Estimated by a model fitted to DFT

We ran ML-predicted hybrid DFT (HSE06) on Be on Al's site next to interstitial C in alpha-Al2O3 in R-3c and found that its pair binding energy for p-type limit, EF = Ev (energy cost of separating the pair) is 1.36 eV.